Learned estimates of DFT results for known or invented materials

compound  space group  system  theory  remark  result
AlLaZn6  P4/mmm, No. 123  -  ML-r2SCAN  -  plasma frequency 5.28 eV
AgHf3Ti2  P4/mmm, No. 123  -  ML-r2SCAN  -  predicted band gap 0.00 eV
CsK2NiO3  P21/c  -  ML-HSE06  -  electronic permittivity 3.16
amorphous Te56Se44  -  -  ML-r2SCAN+rVV10  a learned potential made the glass  density 5.24 g/cm³
Ca2CdF9K3  P-3m1, No. 164  -  ML-HSE06  -  predicted band gap 7.40 eV
Br2Cl4GeK2  I4/mmm, No. 139  -  ML-r2SCAN+rVV10  -  hole mass 1.55 m_e
Ca6Ga6Sb4Si2Zr15  I4mm, No. 107  -  ML-r2SCAN  -  phonon-limited resistivity at 300 K 90 μΩ cm
Cs2IO12Ta3(110) slab  C222_1, No. 20  from the bulk band edges  ML-r2SCAN  -  ionization energy 6.27 eV
GaORh3(130) slab  Cmcm, No. 63  -  ML-RPBE  -  adsorption energy of H by RPBE -0.50 eV
SSe2Zn3(30-1) slab  C2, No. 5  -  ML-r2SCAN+rVV10  -  ionization energy 6.10 eV
CaMgSe4Sr2  P2/m, No. 10  -  ML-r2SCAN+rVV10  without LO-TO splitting  top optical phonon 241 cm-1
ErAu/InGaP2 (001)  -  -  ML-r2SCAN  -  interface energy -0.53 J/m²
alpha-W  -  rhodium dissolved at low concentration  ML-r2SCAN  -  heat of solution from its element 0.97 eV
HfO6S2  P2_1/c, No. 14  -  ML-HSE06, on the structure from r2SCAN  -  electronic permittivity in HSE06 3.02
glassy Al2O3-doped Ga2O3 (5 mol% Al2O3)  -  -  ML-r2SCAN+rVV10  a learned potential made the glass  Young's modulus 119 GPa
α-Ni2O4Si  -  -  ML-r2SCAN  -  static permittivity 7.5